Compound; Symmetry; System; Functional; Remark; Result
Tm3Mg8GaCu2Sn2; Cm, monoclinic; -; ML-r2SCAN; -; plasma energy 3.07 eV
largely disordered Ag3Ru electrode on ZrO2; -; -; ML-r2SCAN; a learned potential made the glass; work of separation with slabs frozen at the interface geometry 0.98 J/m^2
RbAm2Rh8; C2/m; -; ML-r2SCAN+rVV10; -; estimated band gap Eg 0.00 eV
Al3Au electrode on SiO2; -; -; ML-r2SCAN; a learned potential made the glass; work of separation with slabs frozen at the interface geometry 0.86 J/m^2
Sr3SnS4; R-3m, rhombohedral; -; ML-HSEsol; -; static relative permittivity 39.0
Mn2CrInFe2O8; C2/m, monoclinic; V_Fe×, Fe-rich; ML-r2SCAN+U; -; defect formation energy 2.77 eV
Pt(111) bonded to β-YF3-type YF3(010); -; -; ML-r2SCAN+rVV10 with HSE06 band edges; -; electron barrier height 4.89 eV
non-crystalline Ga18As11Sb49Se22; -; -; ML-HSE06; a learned potential made the glass; estimated gap without tail states 1.42 eV
Cs2MoC2O4S5; Pna21, orthorhombic; -; ML-r2SCAN; -; hole effective mass 16.1 m_0
Mg2Nb2O7; C2/c, monoclinic; -; ML-HSE06; -; static relative permittivity 8.1
non-crystalline Si0.68Ti0.32O1.455N0.364; -; -; ML-r2SCAN+rVV10; a learned potential made the glass; tensile modulus 98 GPa
CoBGa2 (1 1 0); Fm-3m, cubic; -; ML-r2SCAN; -; adsorption energy E_ads of H at the r2SCAN level -0.35 eV
AcAuO3; Pbcm; Ac migration by the vacancy mechanism, charge: 3, path: the easiest; ML-r2SCAN on a learned potential's paths; -; migration barrier 2.45 eV
ScTiSn; P4/nmm, tetragonal; -; ML-r2SCAN; -; estimated band gap Eg 0.00 eV
La3CeRuSN5; P1, triclinic; -; ML-r2SCAN; -; static relative permittivity 40.2
Cr3Hf electrode on Al2O3; -; -; ML-r2SCAN; "a learned potential made the glass; this method failed a lab check"; effective work function 3.75 eV
non-crystalline (SiO2)0.649(Al2O3)0.257(B2O3)0.095; -; -; ML-r2SCAN; a learned potential made the glass; zero-frequency dielectric constant 4.94
MnCdBr2Cl2; P2/m, monoclinic; -; ML-r2SCAN+U+rVV10; -; average electron effective mass 0.41 m_0
LaGaSe2 (1 1 1); Cm, monoclinic; -; ML-r2SCAN+rVV10; -; VBM depth below vacuum 4.38 eV
non-crystalline (Ga2O3)0.391(TeO2)0.438(Ta2O5)0.172; -; -; ML-r2SCAN with HSE06's shift; "a learned potential made the glass; this method failed a lab check"; estimated Eg (Tauc) 4.23 eV
Cu3TaO4; P-1; -; ML-r2SCAN; without LO-TO splitting; highest-frequency Γ mode without LO–TO splitting 831 cm-1
non-crystalline (ZnO)0.59(Ga2O3)0.156(GeO2)0.254; -; -; ML-r2SCAN; a learned potential made the glass; zero-frequency dielectric constant 11.3
CuBiSe2; I-42d; interstitial H; ML-r2SCAN with HSE06 band edges; further charges may be stable; (1+/0) thermodynamic transition level above the valence band edge 0.67 eV
Gd3In4; R-3, rhombohedral; -; ML-r2SCAN; -; modulus of elasticity in shear 23.6 GPa
InP(110) [F-43m] with a Si3Ge(110) [P-4m2] [diamond structure (100)] overlayer; -; -; ML-r2SCAN+rVV10 with HSE06 band edges; -; hole barrier from Si3Ge into InP 0.56 eV
NbNi3/c-BN(001) contact; -; -; ML-r2SCAN; -; interfacial energy 3.89 J/m^2
single-layer α-In2Se3 (tetrahedral In down)/Co(0001); -; -; ML-r2SCAN+rVV10 with HSE06 band edges; this method failed a lab check; electron barrier height 0.14 eV
non-crystalline (SiO2)0.645(CaO)0.262(Y2O3)0.093; -; -; ML-r2SCAN+rVV10; a learned potential made the glass; density ρ 3.09 g/cm3
Mn3Al2Si (10-12); P-3m1, trigonal; -; ML-r2SCAN; -; specific surface energy 1.48 J/m^2
Ca3Ni (0 0 1); C2/m, monoclinic; -; ML-r2SCAN+rVV10; -; E_vac − EF 2.84 eV
non-crystalline In4Sb5Se82S9; -; -; ML-r2SCAN+rVV10; a learned potential made the glass; density ρ 4.29 g/cm3
Nb8Si2C5; P1, triclinic; -; ML-r2SCAN; -; compression modulus 232 GPa